# Neural-network predictions

Formula  Functional  Remark  n-type Schottky barrier height [eV]
MoB deposited on SiGe(110)  ML-r2SCAN with HSE06 band edges  this method failed a lab check  0.65